# Values estimated by a neural network for real and hypothetical materials

## (0 1 5) orthorhombic Cr3Fe3B4 surface [#38]
an ML model of the study of adsorption in HSE06 (starting from r²SCAN's structures) results
E_ads of H2O (HSE06): -0.80 eV

## (1 0 1) tetragonal CoIr surface [#123]
an ML model of the study of adsorption in HSE06+D4 (starting from r²SCAN's structures) results
adsorption energy ΔE_H calculated with HSE06+D4: -0.72 eV

## (1 1 2) orthorhombic Ta2Ga3 surface [#21]
ML-r2SCAN results
H adsorption energy (r2SCAN): -0.74 eV

## (11-21) hexagonal PrIrRh surface [#189]
an ML model of the study of adsorption in HSE06 (starting from r²SCAN's structures) results
E_ads of OH (HSE06): -1.26 eV

## SrAlNbO5 [C2/c], (010) surface
ML-r2SCAN results
S adsorption energy (r2SCAN): 0.51 eV

## (1 0 1) tetragonal Pt3Si surface [#140]
ML-RPBE results
RPBE adsorption energy of O: 1.09 eV

## Ta2Ga4Si6Ru3 [P1], (322) surface
ML-RPBE results
CO adsorption energy (RPBE): -1.56 eV

## (0 1 0) wurtz-kesterite Li2ZnSnSe4 surface
an ML model of the study of adsorption in HSE06 (starting from r²SCAN+rVV10's structures) results
ΔE_O* (HSE06): 1.99 eV

## (1 1 2) orthorhombic CaFe2SiC surface [#63]
ML-r2SCAN results
r2SCAN-calculated adsorption energy E_ads for CO: -2.30 eV

## (10-14) hexagonal LaAgSb surface [#194]
an ML model of the study of adsorption in HSE06+D4 (starting from r²SCAN's structures) results
ΔE_ads(HCOO) at the HSE06-D4 level: -3.35 eV

## (11-21) hexagonal ErIr3B2 surface [#191]
an ML model of the study of adsorption in HSE06+D4 (starting from r²SCAN+rVV10's structures) results
ΔE_ads(CO) at the HSE06-D4 level: -2.51 eV

## (0 0 1) monoclinic Rb3Cr7O12 surface [#12]
an ML model of the study of adsorption in HSE06+D4 (starting from r²SCAN's structures) results
adsorption energy ΔE_H calculated with HSE06+D4: -0.21 eV

## YNi3Al2 [P-3m1], (01-12) surface
an ML model of the study of adsorption in HSE06+D4 (starting from r²SCAN's structures) results
adsorption energy ΔE_H calculated with HSE06+D4: -1.07 eV

## Ca2BiAs [P4/mmm], (221) surface
ML-r2SCAN results
F adsorption energy (r2SCAN): -2.16 eV

## (1 0 0) orthorhombic NiS surface [#63]
ML-RPBE results
RPBE adsorption energy of H: 0.01 eV

## (3 0 1) tetragonal CoAl3 surface [#139]
ML-RPBE results
RPBE adsorption energy of O: -1.39 eV

## Co3Os2 [I4/mmm], (001) surface
ML-r2SCAN results
H adsorption energy (r2SCAN): -0.51 eV

## (0 0 1) orthorhombic TiAl2Cu surface [#59]
an ML model of the study of adsorption in HSE06+D4 (starting from r²SCAN's structures) results
adsorption energy ΔE_H calculated with HSE06+D4: -0.51 eV

## (0 1 0) orthorhombic Ag2SbSe3 surface [#62]
an ML model of the study of adsorption in HSE06 (starting from r²SCAN+rVV10's structures) results
ΔE_H* (HSE06): -0.31 eV

## CaO2Ge2 [I4/mmm], (110) surface
ML-RPBE results
RPBE adsorption energy of C: 3.92 eV

## (1 0 0) orthorhombic MnRh2Ir5 surface [#38]
an ML model of the study of adsorption in HSE06+D4 (starting from r²SCAN's structures) results
ΔE_ads(CO) at the HSE06-D4 level: -2.49 eV

## Mg2ZnTe3 [Cc], (010) surface
an ML model of the study of adsorption in HSE06+D4 (starting from r²SCAN+rVV10's structures) results
adsorption energy ΔE_O calculated with HSE06+D4: 1.08 eV

## (0 0 1) tetragonal Sc2MgZn surface [#123]
ML-r2SCAN results
H adsorption energy (r2SCAN): -0.88 eV

## Hf3SnTe8 [C2/c], (110) surface
ML-RPBE results
RPBE adsorption energy of N: 0.64 eV

## (1 1 1) cubic VCo10Si3 surface [#225]
an ML model of the study of adsorption in HSE06+D4 (starting from r²SCAN's structures) results
adsorption energy ΔE_O calculated with HSE06+D4: -1.02 eV

## (1 0 0) tetragonal Sc2TaPt9 surface [#123]
ML-BEEF-vdW, on RPBE's structures results
ΔE_ads of Cl* (DFT, BEEF-vdW): -1.76 eV

## (2 0 1) tetragonal Hf8TiPd4Rh7 surface [#127]
an ML model of the study of adsorption in HSE06 (starting from r²SCAN+rVV10's structures) results
E_ads of CO (HSE06): -2.14 eV

## (10-11) hexagonal Li4O surface [#191]
ML-RPBE results
RPBE adsorption energy of N: -0.55 eV

## orthorhombic CaInO(BO3) [#62], (1 0 0) surface
ML-BEEF-vdW, on RPBE's structures results
ΔE_ads of H* (DFT, BEEF-vdW): 0.50 eV

## (0001) trigonal Zr2InPbC surface [#164]
ML-RPBE results
RPBE adsorption energy of H: 0.14 eV

## Sc5As6P4 [Cmmm], (111) surface
ML-RPBE results
RPBE adsorption energy of O: -0.57 eV

## MgHfTa2N4 [P4/mmm], (112) surface
an ML model of the study of adsorption in HSE06+D4 (starting from r²SCAN's structures) results
adsorption energy ΔE_O calculated with HSE06+D4: -1.83 eV